Estimates, from a fitted model

For each compound: ML-estimated shear modulus [GPa]; ML-estimated heat of formation [eV/atom]; ML-estimated Debye temperature Θ_D [K]; ML-estimated average atomic volume [Å³]; ML-estimated indentation hardness [GPa]
Ti3NbAlC 104 -0.64 549 14.74 7.7
Al0.9Ga0.1As 42.5 -0.57 380 22.6 5.8
Fe0.01Co0.99F2 36.3 -2.35 425 11.68 3.13
Bi7.2Sb1.8S6O7.5 28.6 -0.91 212 19.45 1.49
C2GeZr3 116 -1.02 560 15.05 4.12
ZrGa2Fe 66 -0.50 367 15.74 7.2
Y3VCoNi3 30.5 -0.27 264 17.79 4.91
Ga6P 35.9 -0.13 288 20.3 3.59
Ba0.92Ni4As4.4Pd7.6 37.7 -0.45 241 15.29 4.00
Zr0.8Ca0.2 29.2 0.00 260 25.7 1.80
Re3Ni7 120 -0.03 421 12.00 5.1
molybdenum monocarbide 238 -0.19 756 10.25 23.0
Nb0.97Sb0.03 36.9 -0.05 272 18.15 1.76
W0.75Bi0.25 70 0.37 228 17.81 6.4
Rb3As0.95P0.05 5.4 -0.42 135 42.4 0.58
NaTaTl2S4 9.2 -0.91 140 26.1 1.04
Zr3AlCN 113 -1.19 537 15.16 6.1
Al0.8Si0.2 32.3 -0.03 421 16.73 3.11
NaRb2As2Sn 11.6 -0.52 180 32.1 1.66
V1.96Nb0.04O5 38.0 -2.32 450 12.78 5.4
Li2Mg0.94Mn0.06O2 79 -2.46 815 8.91 4.50
Sn3.2Ge0.8P2.65 30.0 -0.12 263 23.8 2.82
Dy2BaGa2O7 69 -3.15 431 13.63 8.4
Ce3Si2 30.0 -0.74 228 26.6 4.16